Estimates, from a fitted model

// PbGeO0.1S2.9: ML-estimated fundamental gap is 2.30 electronvolts
// Cu0.95Ag0.05N2C2S2: ML-estimated fundamental gap is 1.32 electronvolts
// Hg3Gd2(AsS4)4: ML-estimated fundamental gap is 3.69 electronvolts
// MoPdSe4: ML-estimated fundamental gap is 1.13 electronvolts
// NaGa4Se2: ML-estimated fundamental gap is 1.10 electronvolts
// Cs2SrSnS4: ML-estimated fundamental gap is 3.18 electronvolts
// Ba0.2Ca0.8La2S4: ML-estimated fundamental gap is 2.79 electronvolts
// Cu0.78Al0.5Ga0.5S2: ML-estimated fundamental gap is 3.64 electronvolts
// MnC12: ML-estimated fundamental gap is 5.65 electronvolts
// Li2Zn2O3: ML-estimated fundamental gap is 3.83 electronvolts